Calculated results with some random noise added

{"formula": "α-Al2O3", "case": "Ga occupying one Al site paired with La at a site normally held by Al at nearest-neighbour distance", "xc": "approximate HSE06", "transition level below conduction band (+1/0) [eV]": 6.85}